Output of a DFT surrogate for real and hypothetical materials (not simulated directly):

Within ML-DFT-r2SCAN, Ru₃BiP₇ (#11) is found to have a hole effective mass mp* of 0.6 m0.